Learned estimates of DFT results for known or invented materials:

Formula  Space group  Method  Predicted electronic band gap [eV]
Ge2IrTe2Se2  C2/m  ML-r2SCAN+rVV10  0.00
MgBeI4  I222  ML-r2SCAN+rVV10  4.31
Au12WTa3Th  R-3m, no. 166  ML-r²SCAN  0.00
Au6PtPd12  R-3, no. 148  ML-r²SCAN  0.00